Approximate values from a learned model for possibly hypothetical materials:

crystal, space group, method, bulk modulus [GPa]
LuBiO₃, No. 15, ML-r2SCAN+rVV10, 82